Rough figures, taken from calculations and perturbed at random.

We report the approximate r2SCAN Q (diffusion) for Mg migration by the vacancy mechanism in Nb (Im-3m, bcc, on Nb's site, paired with a vacancy of Nb) as about 3.62 eV.
In the approximate r2SCAN description of Mg migration by the vacancy mechanism in Co (P63/mmc, hcp, on Co's site, paired with a vacancy of Co), the Q (diffusion) is 2.5 eV.
For reference, the approximate r2SCAN Q (diffusion) for diffusion of iridium-site gallium via iridium vacancies in iridium (Fm$\bar{3}$m, fcc) is 3.71 eV.
Property: Q (diffusion); system: diffusion of titanium-site nickel via titanium vacancies in titanium (P6$_{3}$/mmc, hcp); approximate r2SCAN value: 3.4 eV.
With approximate r2SCAN, the Q (diffusion) for diffusion of ruthenium-site copper via ruthenium vacancies in ruthenium (P6$_{3}$/mmc, hcp) is about 5.00 eV.
Within approximate r2SCAN, the Q (diffusion) for diffusion of tantalum-site palladium via tantalum vacancies in tantalum (Im$\bar{3}$m, bcc) comes to 4.41 eV.
We report the approximate r2SCAN Q (diffusion) for diffusion of niobium-site tungsten via niobium vacancies in niobium (Im$\bar{3}$m, bcc) as about 3.79 eV.
The approximate r2SCAN number for the Q (diffusion) of diffusion of titanium-site tantalum via titanium vacancies in titanium (P6$_{3}$/mmc, hcp) is about 2.29 eV.
The Q (diffusion) obtained with approximate r2SCAN for diffusion of ruthenium-site copper via ruthenium vacancies in ruthenium (P6$_{3}$/mmc, hcp) is about 4.6 eV.
Evaluating the Q (diffusion) for diffusion of rhodium-site cobalt via rhodium vacancies in rhodium metal (Fm$\bar{3}$m, fcc) with approximate r2SCAN gives 3.12 eV.
For the Q (diffusion) of diffusion of rhodium-site nickel via rhodium vacancies in rhodium metal (Fm$\bar{3}$m, fcc), approximate r2SCAN yields about 3.71 eV.
